Machine-learning estimates, not calculations

When a pair made of carbon substituting for oxygen and a vanadium interstitial in B1 MgO is calculated with surrogate hybrid DFT (HSE06), the binding energy (positive if they attract) (between neutral defects) is 4.97 eV.